Output of a DFT surrogate for materials that may not exist (not simulated directly):

When KAs7S25 (space group P1) is calculated with ML-r2SCAN+rVV10, the cv at 298 K is 0.534 J/(g K). We ran ML-r2SCAN+rVV10 on AgSb4Se7 (space group Cmmm, No. 65) and found that its cv at 298 K is 0.254 J/(g K). When BeSiY (space group P4/nmm, No. 129) is calculated with ML-r²SCAN, the cv at 298 K is 0.501 J/(g K). We ran ML-r2SCAN+U on ScSe2 (space group I4/m, No. 87) and found that its cv at 298 K is 0.353 J/(g K).